# Neural-network predictions for real and hypothetical materials (not calculations)

According to ML-HSE06 hybrid DFT, Ba5P4O15 (C2/m, monoclinic) has a formation energy of -2.96 eV per atom. According to ML-HSE06 hybrid DFT, the (151) Pu2MgCuO8 surface (Cmmm, orthorhombic) (from the bulk band edges) has an ionization potential of 7.49 eV.